According to ML-DFT (r2SCAN), Co3Ni4Pd3Pt2 (space group #99) has a wavelength of the reflectance dip of 506 nm.

According to ML-DFT (r2SCAN), Cr4SbTe2S2 (space group #74) has a wavelength of the reflectance dip of 525 nm.

According to ML-DFT (r2SCAN), CoIr2ZnN (space group #123) has a wavelength of the reflectance dip of 458 nm.

According to ML-DFT (r2SCAN), Sc2ZrIr3 (space group Cmmm) has a wavelength of the reflectance dip of 433 nm.

At the ML-DFT (r2SCAN) level, Sr2CaGa2 (space group P4/mbm) shows a wavelength of the reflectance dip of 486 nm.

According to ML-DFT (r2SCAN), CrMn2 (space group Fd-3m) has a wavelength of the reflectance dip of 494 nm.

According to ML-DFT (r2SCAN), YCo3Sr2 (space group #191) has a wavelength of the reflectance dip of 565 nm.

According to ML-DFT (r2SCAN), Nb2PtMo (space group R-3m) has a wavelength of the reflectance dip of 491 nm.

According to ML-DFT (r2SCAN), YPtZn11 (space group C2/m) has a wavelength of the reflectance dip of 467 nm.

According to ML-DFT (r2SCAN), Y2GaCuGe2Pt2 (space group #6) has a wavelength of the reflectance dip of 588 nm.

According to ML-DFT (r2SCAN), La3CuNiAg (space group #12) has a wavelength of the reflectance dip of 452 nm.

At the ML-DFT (r2SCAN) level, CeSnOS2 (space group #129) shows a wavelength of the reflectance dip of 569 nm.

According to ML-DFT (r2SCAN), Ca2NiSn (space group P21/m) has a wavelength of the reflectance dip of 442 nm.

At the ML-DFT (r2SCAN) level, TcAs (space group #62) shows a wavelength of the reflectance dip of 491 nm.

According to ML-DFT (r2SCAN), Al9Cr2Fe3Pt6 (space group #221) has a wavelength of the reflectance dip of 485 nm.

According to ML-DFT (r2SCAN), LiTiH2 (space group #123) has a wavelength of the reflectance dip of 510 nm.